Estimates from a network trained on simulations for known or invented materials (not simulated directly).

Formula	Symmetry	Case	Method	Remark	Result
Bi2CuAlS5	P21/m	-	ML-r²SCAN+rVV10	-	heat of formation -0.6 eV atom⁻¹
a-Si<sub>0.462</sub>B<sub>0.287</sub>N<sub>0.25</sub>:H (20 at.% H, 2.638 g/cm3)	-	-	ML-r²SCAN+rVV10	a learned potential made the glass	formation energy E<sub>f</sub> -0.2 eV atom⁻¹
Sc<sub>6</sub>TeO<sub>12</sub>	R-3	substitutional Mg on the Sc site, defect formation energy minimized over growth conditions	ML-r²SCAN with HSE06 band edges	further charges may be stable	formation energy for E<sub>F</sub> in the middle of the band gap 0.1 eV
Y2TiO5	Cmcm	-	ML-r2SCAN meta-GGA	-	hole effective mass m<sub>p</sub>* 1.9 m_e
Zn<sub>2</sub>CaO<sub>3</sub>	Cmc2<sub>1</sub>	(010)-oriented surface	ML-r²SCAN+rVV10	-	ionization potential 5.1 eV
RbNaAl2Ta2O6F6	Imm2	-	ML-r2SCAN meta-GGA	-	predicted E<sub>g</sub> 4.8 eV
CoPt<sub>5</sub>Cu<sub>3</sub>	P-3m1	(10-11)-oriented surface	ML-r2SCAN meta-GGA	-	surface energy σ 1.9 J m⁻²
AlIn2GaTe9As10	P-1	-	ML-HSE06 hybrid DFT	-	electronic dielectric constant 10
Ba<sub>2</sub>EuNpO<sub>6</sub>	P2<sub>1</sub>/c	-	ML-r2SCAN meta-GGA	-	heat of formation -3.3 eV atom⁻¹
Hg<sub>3</sub>WO<sub>4</sub>	C2/c	-	ML-r²SCAN+U	-	bulk modulus B 38 GPa
Ca<sub>3</sub>LaBiSe<sub>6</sub>	R-3m	-	ML-r²SCAN+rVV10	without LO-TO splitting	top zone-centre optical mode 227 cm^-1
BiGaO2(CO3)	P21/c	-	ML-HSE06 hybrid DFT	-	predicted E<sub>g</sub> 5.1 eV
Dy2In3Ga5Cu2 intermetallic	P-1	-	ML-r2SCAN meta-GGA	-	bulk modulus B 76 GPa
amorphous Ni44Nb30Si26 oxide	-	-	ML-r2SCAN meta-GGA	a learned potential made the glass	static relative permittivity ε<sub>r</sub> 12
Ba<sub>2</sub>Co<sub>2</sub>PaO<sub>6</sub>	R-3m	(10-17)-oriented surface, from the bulk band edges	ML-r2SCAN meta-GGA	-	ionization potential 3.7 eV
BaAl<sub>2</sub>Cl<sub>2</sub>	P-3m1	-	ML-r²SCAN, from the Fermi surface	-	⟨ω<sub>p</sub>⟩ 1.1 eV
BaTiO<sub>3</sub>	R3m	substitutional Al on the Ti site, defect formation energy minimized over growth conditions	ML-r²SCAN with HSE06 band edges	further charges may be stable	formation energy for E<sub>F</sub> in the middle of the band gap 0.3 eV
CaGa2B2O7	Cmcm	(131) surface, from the bulk band edges	ML-HSE06 hybrid DFT	-	ionization potential 8.2 eV
Ba3Ca2B5As3P2O25	P-1	-	ML-HSE06 hybrid DFT	-	heat of formation -2.5 eV atom⁻¹
Ba<sub>4</sub>Ti<sub>3</sub>O<sub>10</sub>	Fmm2	substitutional Si on the Ti site, defect formation energy minimized over growth conditions	ML-r²SCAN with HSE06 band edges	further charges may be stable	formation energy for E<sub>F</sub> in the middle of the band gap 1.1 eV
W<sub>5</sub>CsBi<sub>12</sub>	P2/m	(001)-oriented surface	an ML model of the study of adsorption in HSE06 (starting from r²SCAN's structures)	-	energy of hydrogen adsorption with the Heyd–Scuseria–Ernzerhof (HSE06) functional 0.1 eV
body-centered cubic Mo	-	isolated Co solute atom	ML-r2SCAN meta-GGA	-	E<sub>sol</sub> relative to the pure solute element 0.9 eV
AgZr2V2C3Se2	R-3m	(0001) surface	ML-r2SCAN meta-GGA	-	surface energy σ 0.5 J m⁻²
Zn3NiTe4	I-42m	-	ML-r²SCAN+rVV10	-	bulk modulus B 54 GPa
TaInSb	C2/m	(001) surface	ML-r2SCAN meta-GGA	-	surface energy σ 0.6 J m⁻²
Ca<sub>6</sub>ScGe<sub>6</sub>Au<sub>3</sub>O<sub>24</sub>	Ia-3d	-	ML-HSE06 hybrid DFT	-	electronic dielectric constant 3.7
amorphous Ge33Se16Te51	-	-	ML-r²SCAN+rVV10	a learned potential made the glass	Young's modulus 21 GPa
NaBr<sub>11</sub>	P-1	-	ML-r²SCAN+rVV10	-	hole effective mass m<sub>p</sub>* 2.4 m_e
junction between PbTi<sub>0.75</sub>Hf<sub>0.25</sub>O<sub>3</sub> and CaSnO<sub>3</sub> on KTaO<sub>3</sub>(001)	-	-	an ML model of a dielectric-dependent hybrid with spin–orbit coupling	this method failed a lab check	hole barrier from PbHf<sub>0.25</sub>Ti<sub>0.75</sub>O<sub>3</sub> into CaSnO<sub>3</sub> 1.8 eV
Ni<sub>3</sub>Al	Pmmn	pair of Al_Ni and Ni_Al antisite defects, charge: 0	ML-r2SCAN meta-GGA	-	energy cost of swapping two nearby atoms 0.7 eV
a-Al–H (68 at.% Al and 32 at.% H, 1.986 g/cm3)	-	-	ML-r²SCAN+rVV10	a learned potential made the glass	Young's modulus 78 GPa
Na<sub>5</sub>SnP<sub>3</sub>	P2<sub>1</sub>/c	-	ML-r2SCAN meta-GGA	-	electronic dielectric constant 6.8